These calculated values have been blurred a little, so none is exact.

The value we adopt for the approximate r²SCAN+rVV10 work of separation (WoS) of MoN(11-20) [P63mc] with a Pt3Si(11-1) [C2/m] overlayer is 4.2 J m⁻².
For Fm-3m Au(111) on I4/mcm Ta5Si3(110), approximate r²SCAN+rVV10 gives the work of separation (WoS) as 3.77 J m⁻².
For BaBr2(001) [Pnma] with a GaSb(111)A [F-43m] overlayer, approximate r²SCAN+rVV10 gives the work of separation (WoS) as about 0.1 J m⁻².
Note that the approximate r²SCAN+rVV10 work of separation (WoS) for ScB2(10-11) [P6/mmm] with a LaH2(111) [Fm-3m] overlayer is 1.7 J m⁻².
Modelling CdSe(110) [F-43m] with a NdSe2(100) [P21/c] overlayer with approximate r²SCAN+rVV10, one finds that the work of separation (WoS) is 0.91 J m⁻².
Based on approximate r²SCAN+rVV10, the work of separation (WoS) for V5Si3(100) [I4/mcm] with a VN(100) [Fm-3m] overlayer is estimated at about 3.85 J m⁻².
Approximate r²SCAN+rVV10 predicts the work of separation (WoS) for CdSe(110) [F-43m] with a BaSnO3(100) [Pm-3m] overlayer to be 1.3 J m⁻².
The approximate r²SCAN+rVV10 functional places the interfacial cleavage energy for NiGe(210) covered by Nb(110) (remark: this method failed its lab check) at about 3.76 J m⁻².
Modelling Ag2BaSnSe4(010) [I222] with a GaSb(111)A [F-43m] overlayer with approximate r²SCAN+rVV10, one finds that the work of separation (WoS) is 0.18 J m⁻².
Going by approximate r²SCAN+rVV10, the work of separation (WoS) for HfS3(001) [P21/m] with a TiSi2(111) [Fddd] overlayer (remark: this method failed a lab check: work of separation) should be about 0.3 J m⁻².
The approximate r²SCAN+rVV10 value of the work of separation (WoS) for P42/mnm MgF2(100) on P3221 SiO2(01-11) is about 1.2 J m⁻².
